Tl3Co5F13 / ML-estimated C12 / 56 GPa